Approximate values: calculated results with some random noise added.

For a system consisting of chromium diffusing interstitially in GaAs (gallium(III) arsenide) (F4̄3m, zinc-blende, +1 charge state, unpaired electrons: 5), the approximate HSE06 barrier to long-range migration in three dimensions is about 0.65 eV.
The metastable (1-/2-) thermodynamic transition level above the valence band edge that approximate PBE0 assigns to a lithium-on-gallium substitution neighboring a lithium-on-gallium substitution (Li(Ga)–Li(Ga)) in beta-gallium(III) oxide is about 2.43 eV.
In approximate r²SCAN+rVV10, the W_sep associated with the CuMnAs(110) (P4/nmm)/Ta₄AlC₃(0001) (P6₃/mmc) interface is 3.48 J m-2.
With approximate HSE06+SOC, the conduction band offset (Zn₀.₈₁₂₅Cd₀.₁₈₇₅Se₀.₁₈₇₅Te₀.₈₁₂₅ relative to Zn₀.₁₂₅Mg₀.₈₇₅S₀.₆₂₅Te₀.₃₇₅) for Zn₀.₁₂₅Mg₀.₈₇₅S₀.₆₂₅Te₀.₃₇₅/Zn₀.₈₁₂₅Cd₀.₁₈₇₅Se₀.₁₈₇₅Te₀.₈₁₂₅, strained to GaSb (001) is 0.0 eV.
Question: For the BaSe(100) (Fm3̄m)/BaAu₂P₄(001) (Fddd) heterointerface, what is the conduction band offset (BaSe relative to BaAu₂P₄) in approximate r²SCAN+rVV10 with HSE06 band edges? Answer: 0.30 eV.
The entry for Si_Al, Si_Ga or Si_In at the In₀.₅Al₀.₅P/In₀.₅Ga₀.₅P(001) interface (sheet concentration of 0.78×10¹⁴ atoms/cm²) records the approximate r2SCAN energy of segregation to the interface from within In₀.₅Ga₀.₅P as about 0.05 eV.
The predicted binding energy (positive if bound) for neutral defects for a carbon-on-aluminum substitution neighboring a carbon-on-aluminum substitution (C(Al)–C(Al)) in alpha-aluminum oxide (remark: the host may rearrange around C_Al–C_Al(0); C_Al–C_Al(0) may not be converged), using approximate HSE06, is about 5.58 eV.
For AuSn(101̄0) (P6₃/mmc)/CrN(100) (Fm3̄m) (remark: this method failed a lab check: a barrier's change between two metals on one substrate), the electron injection barrier at the approximate r²SCAN+rVV10 with HSE06 band edges level of theory is 0.4 eV.
